ML estimates

| formula | functional | remark | estimated gap with tail states [eV] |
|---|---|---|---|
| amorphous (MgO)0.702(Al2O3)0.17(SiO2)0.129 | ML-r2SCAN | a learned potential made the glass | 3.73 |
| amorphous (MgO)0.491(SiO2)0.339(Al2O3)0.17 | ML-HSE06 | a learned potential made the glass | 5.20 |